Estimated by a model fitted to DFT

With ML-estimated HSE06 hybrid DFT, we obtain for a Ti_Hf-Ni_i pair in monoclinic HfO2 (remark: shallow levels aren't counted) a charge-state transition level (0/−1) referenced to the VBM of 3.78 eV.
Calculations on an Al_Ga-N_O pair in monoclinic Ga2O3 with ML-predicted HSE06 hybrid DFT (remark: shallow levels aren't counted) yield a charge-state transition level (+3/+2) referenced to the VBM of 0.88 eV.
With ML-predicted HSE06 hybrid DFT, we obtain for a Mn_i-Mn_i pair in Si a binding energy E_b for E_F at the VBM (positive means attraction) of -0.04 eV.
With estimated HSE06 hybrid DFT, we obtain for a Mg_Hf-W_Hf pair in hafnon (HfSiO4) (remark: shallow levels aren't counted) a charge-state transition level (+1/0) referenced to the VBM of 0.44 eV.
Calculations on an As_N-Ca_Al pair in AlN with ML-estimated HSE06 hybrid DFT (remark: shallow levels aren't counted) yield a charge-state transition level (+5/+4) referenced to the VBM of 0.04 eV.
With estimated HSE06 hybrid DFT, we obtain for a La_W-N_i pair in 2H-WSe2 (remark: shallow levels aren't counted) a charge-state transition level (0/−1) referenced to the VBM of 1.03 eV.
With ML-HSE06 hybrid DFT, we obtain for a Sc_Ge-H_i pair in zinc-blende Si0.5Ge0.5 (F-43m, No. 216) (ordered alloy structure) a binding energy E_b for E_F at midgap (positive means attraction) of 0.79 eV.
With ML-predicted HSE06 hybrid DFT, we obtain for a B_Ti-F_i pair in anatase (TiO2) a binding energy E_b for (B_Ti-F_i)⁰ from B_Ti⁰ + F_i⁰ (positive means attraction) of 1.11 eV.
Calculations on I on O's site next to interstitial Li in HfZrO4 (Pc) (an ordered alloy) with ML-HSE06 hybrid DFT yield a binding energy E_b for neutral defects (positive means attraction) of 1.09 eV.
Calculations on a Br_O-Li_Sc pair in cubic Sc2O3 (Ia-3, No. 206) with surrogate HSE06 hybrid DFT yield a binding energy E_b for (Br_O-Li_Sc)⁺¹ from Br_O⁺¹ + Li_Sc⁰ (positive means attraction) of 2.07 eV.
With estimated HSE06 hybrid DFT, we obtain for a La_Ga-P_N pair in GaN a binding energy E_b for neutral defects (positive means attraction) of -0.38 eV.
Calculations on Ba on Zr's site next to Ca on Zr's site in monoclinic ZrO2 (P21/c) with ML-estimated HSE06 hybrid DFT yield a binding energy E_b for (Ba_Zr-Ca_Zr)⁰ from Ba_Zr⁰ + Ca_Zr⁰ (positive means attraction) of 1.46 eV.
Calculations on Ge_i migration in wurtzite BeO (net charge 0) with ML-predicted HSE06 hybrid DFT yield a migration barrier of 0.94 eV.
With estimated HSE06 hybrid DFT, we obtain for a Be_Al-Cl_O pair in alpha-Al2O3 (R-3c, No. 167) a binding energy E_b for (Be_Al-Cl_O)⁺¹ from Be_Al⁰ + Cl_O⁺¹ (positive means attraction) of 1.2 eV.
Calculations on O on C's site next to S on Si's site in 3C-SiC (F-43m) with estimated HSE06 hybrid DFT yield a binding energy E_b for (O_C-S_Si)⁺² from O_C⁺¹ + S_Si⁺¹ (positive means attraction) of 2.1 eV.
Calculations on a Mo_Ga-N_i pair in GaSb with surrogate HSE06 hybrid DFT yield a binding energy E_b for E_F at midgap (positive means attraction) of 0.64 eV.
Calculations on an As_S-Sb_Zn pair in zinc-blende ZnS (F-43m, No. 216) with ML-predicted HSE06 hybrid DFT (remark: shallow levels aren't counted) yield a charge-state transition level (−1/−2) referenced to the VBM of 3.18 eV.
With ML-estimated HSE06 hybrid DFT, we obtain for Ga on O's site next to K on Y's site in cubic Y2O3 (Ia-3) a binding energy E_b for (Ga_O-K_Y)⁻¹ from Ga_O⁺¹ + K_Y⁻² (positive means attraction) of 1.34 eV.
Calculations on P on O's site next to Si on Ce's site in ceria (CeO2) (Fm-3m) with surrogate HSE06 hybrid DFT yield a binding energy E_b for (P_O-Si_Ce)⁺⁷ from P_O⁺⁷ + Si_Ce⁰ (positive means attraction) of 2.12 eV.
With ML-HSE06 hybrid DFT, we obtain for an As_C-Cr_i pair in cubic diamond (C) (remark: shallow levels aren't counted) a charge-state transition level (0/−1) referenced to the VBM of 4.65 eV.
Calculations on I migration by the vacancy mechanism in AlAs (F-43m) (zinc-blende, on As's site, paired with a vacancy of As, charge +3) with surrogate r2SCAN meta-GGA yield a migration barrier of 2.67 eV.
With estimated HSE06 hybrid DFT, we obtain for Cu on In's site next to Sn on In's site in bixbyite In2O3 (Ia-3) (remark: shallow levels aren't counted) a charge-state transition level (+2/+1) referenced to the VBM of 0.17 eV.
With estimated HSE06 hybrid DFT, we obtain for In on Ge's site next to a vacancy of O in α-quartz GeO2 (P3121) a binding energy E_b for neutral defects (positive means attraction) of 2.5 eV.
Calculations on a Fe_i-Mg_i pair in MgO with ML-HSE06 hybrid DFT yield a binding energy E_b for neutral defects (positive means attraction) of 0.71 eV.